Th3HfO8 [Pm-3m] by ML-r2SCAN => mh* 1.37 m0